Predictions of a model fitted to DFT for known or invented materials (not first-principles results).

| crystal | space group | system | theory | remark | result |
|---|---|---|---|---|---|
| Ca2Rh3O3 | Immm | (001) surface | ML-BEEF-vdW, on RPBE's structures | - | E_ads of CO (BEEF-vdW) -1.10 eV |
| PdCu3 in contact with InAlAs2 (001) | - | - | ML-r2SCAN with HSE06 band edges | this method failed a lab check | Schottky barrier Φn 0.62 eV |
| orthorhombic Sn2Te3 | Pnma, No. 62 | - | an ML model of a calculation of effective masses (r2SCAN on HSE06+D3's structure, without spin-orbit coupling) | - | average hole effective mass 0.43 m0 |
| cubic RbNiF3 | Pm-3m, No. 221 | - | ML-r2SCAN+U and HSE06 | - | static k value 5.68 |